KAcTiO4 (P4/nmm) / ML-r²SCAN / enthalpy of formation -3.3 eV atom⁻¹
ordered Hf$_{0.25}$Zr$_{0.75}$Al$_{2}$(0001) slab (No. 156) / ML-GGA-PBEsol / E$_{surf}$ 1.8 J/m^2
HfZr2Pa3Ge10 (Cmcm), (131) surface / ML-r2SCAN+rVV10 / work function 4.1 eV
monoclinic V$_{2}$O$_{5}$ (001) on orthorhombic BaCO$_{3}$ (001) / ML-r2SCAN+rVV10 (remark: this method failed a lab check) / interface separation energy 0.3 J/m^2